Machine-learning estimates, not calculations

crystal & functional & remark & result \\
\hline
I-42d CuInS2(110) on R-3m RbSmO2(10-14) & surrogate r2SCAN+rVV10 & - & work per unit area to separate the interface into two free surfaces 0.8 J/m^2 \\
orthorhombic FeAl$_{3}$Si$_{2}$(001)/cubic YSe(100) stack & surrogate r2SCAN+rVV10 & - & work per unit area to separate the interface into two free surfaces 1.8 J/m^2 \\
hexagonal Sm(0001)/cubic BeSe(111)A stack & surrogate r2SCAN+rVV10 & this method failed a lab check: work of separation & work per unit area to separate the interface into two free surfaces 1.9 J/m^2 \\
CsCl-type TmTl(110)/tetragonal FeGa$_{3}$(101) stack & surrogate r2SCAN+rVV10 & this method failed a lab check: work of separation & work per unit area to separate the interface into two free surfaces 2.3 J/m^2 \\
bcc V(110)/monoclinic LaNbO$_{4}$(22-1) stack & surrogate r2SCAN+rVV10 & this method failed a lab check: work of separation & work per unit area to separate the interface into two free surfaces 2.3 J/m^2 \\
tetragonal Y$_{2}$BiO$_{2}$(101)/cubic Sc$_{4}$C$_{3}$(100) stack & surrogate r2SCAN+rVV10 & this method failed a lab check: work of separation & work per unit area to separate the interface into two free surfaces 1.8 J/m^2 \\
cubic TbHg(111)/SiC(100) (F-43m) stack & surrogate r2SCAN+rVV10 & this method failed a lab check: work of separation & work per unit area to separate the interface into two free surfaces 4.1 J/m^2 \\
TaN(10-10) (P-62m)/antiperovskite Sr$_{3}$BiN(110) stack & surrogate r2SCAN+rVV10 & this method failed a lab check: work of separation & work per unit area to separate the interface into two free surfaces 2 J/m^2 \\
R-3m Pt2Te3(0001) on Pm-3m LaPb3(111) & surrogate r2SCAN+rVV10 & - & work per unit area to separate the interface into two free surfaces 0.8 J/m^2 \\
Heusler Co$_{2}$MnSn(111)/cubic GaAs(111)B stack & surrogate r2SCAN+rVV10 & this method failed a lab check: work of separation & work per unit area to separate the interface into two free surfaces 3 J/m^2 \\
monoclinic CuAl(11-2)/CsCl-type SmRh(110) stack & surrogate r2SCAN+rVV10 & - & work per unit area to separate the interface into two free surfaces 2.8 J/m^2 \\
hexagonal Mg(0001)/hexagonal ZnO(0001)A stack & surrogate r2SCAN+rVV10 & this method failed a lab check: work of separation & work per unit area to separate the interface into two free surfaces 3.1 J/m^2 \\
R-3m SnSb2Te4(0001) on Pmn21 Ag3PSe4(110) & surrogate r2SCAN+rVV10 & - & work per unit area to separate the interface into two free surfaces 0.2 J/m^2 \\
cubic Ge(110)/tetragonal BaTiO$_{3}$(110) stack & surrogate r2SCAN+rVV10 & - & work per unit area to separate the interface into two free surfaces 1.2 J/m^2 \\
hexagonal Mo$_{2}$GaC(10-10)/WC-type MoP(10-10) stack & surrogate r2SCAN+rVV10 & - & work per unit area to separate the interface into two free surfaces 2.4 J/m^2 \\
I4/mmm TiH2(112) on P4/mmm PdHg(110) & surrogate r2SCAN+rVV10 & - & work per unit area to separate the interface into two free surfaces 1.9 J/m^2 \\
P4/mmm MnPt(001) on Im-3m W(111) & surrogate r2SCAN+rVV10 & - & work per unit area to separate the interface into two free surfaces 4.9 J/m^2 \\
AuCu3-type TmIn$_{3}$(100)/orthorhombic Co$_{2}$Si(100) stack & surrogate r2SCAN+rVV10 & - & work per unit area to separate the interface into two free surfaces 3.4 J/m^2 \\
Al(111) on SiC(10−10) (4H structure) & surrogate r2SCAN+rVV10 & this method failed its lab check & reversible work per unit area to separate the interface into two free surfaces 2.6 J/m^2 \\
Ga$_{2}$O$_{3}$(100) (β-gallia type)–Ni(111) interface & surrogate r2SCAN+rVV10 & this method failed a lab check: a work of adhesion's change between two substrates & reversible work per unit area to separate the interface into two free surfaces 1.2 J/m^2 \\
antifluorite K$_{2}$S(110)/half-Heusler YPtSb(110) stack & surrogate r2SCAN+rVV10 & - & work per unit area to separate the interface into two free surfaces 0.7 J/m^2 \\
orthorhombic SrSn(001)/rhombohedral LaCuO$_{2}$(01-12) stack & surrogate r2SCAN+rVV10 & this method failed a lab check: work of separation & work per unit area to separate the interface into two free surfaces 1 J/m^2 \\
cubic K$_{2}$SnCl$_{6}$(110)/orthorhombic InS(100) stack & surrogate r2SCAN+rVV10 & - & work per unit area to separate the interface into two free surfaces 0.1 J/m^2 \\
γ-LiAlO2-structured LiAlO$_{2}$(100)–Ta(110) interface & surrogate r2SCAN+rVV10 & this method failed a lab check: a work of adhesion's change between two substrates & reversible work per unit area to separate the interface into two free surfaces 1.2 J/m^2 \\